Task: estimate the ML-r²SCAN result for Bi1 In7 Zn4 [C2/m].
Answer: interband ε2 (3 eV) 7.78

Task: estimate the ML-r²SCAN result for Pb4 Pt3 [C2/m].
Answer: interband ε2 (3 eV) 13.2

Q: What does ML-r2SCAN+rVV10 give for In1 La4 Se1 Te2 [P2/m]?
A: The interband ε2 (3 eV) is 5.14.

Task: estimate the ML-r²SCAN result for B4 Mn1 Nb1 [P3m1].
Answer: interband ε2 (3 eV) 14.6

Task: estimate the ML-r²SCAN result for Ta3Mn3Be6Cu5 [P-3m1].
Answer: interband ε2 (3 eV) 14.3

Q: What does ML-r²SCAN give for Os2 P6 Pd24 Pt2 Si5 [Pmmn]?
A: The interband ε2 (3 eV) is 12.5.

Task: estimate the ML-r²SCAN result for Ca5 Pt3 [P2/m].
Answer: interband ε2 (3 eV) 6.68

Q: What does ML-r²SCAN give for Ca3 Ge20 Ni4 Ru18 Zr2 [P6/mmm]?
A: The interband ε2 (3 eV) is 14.5.

Q: What does ML-r²SCAN give for Ca1 Cu1 Ge2 Rh1 [I-4m2]?
A: The interband ε2 (3 eV) is 10.1.

Q: What does ML-r²SCAN give for Mo2 Sc1 Ta3 [P4/mmm]?
A: The interband ε2 (3 eV) is 17.9.

Task: estimate the ML-r2SCAN+rVV10 result for Ga2 Se1 Te1 [I41/amd].
Answer: interband ε2 (3 eV) 15.7

Q: What does ML-r²SCAN give for Au1 Ga4 In7 [P-3m1]?
A: The interband ε2 (3 eV) is 7.18.

Q: What does ML-r²SCAN give for Au2 Pd1 Zn7 [P3m1]?
A: The interband ε2 (3 eV) is 7.52.

Task: estimate the ML-r²SCAN result for Al14 Cr1 Nb1 [Cmmm].
Answer: interband ε2 (3 eV) 22.7

Task: estimate the ML-r²SCAN result for YScPt [P-62m].
Answer: interband ε2 (3 eV) 8.5

Task: estimate the ML-r²SCAN result for B10 C10 Li9 [R-3m].
Answer: interband ε2 (3 eV) 1.78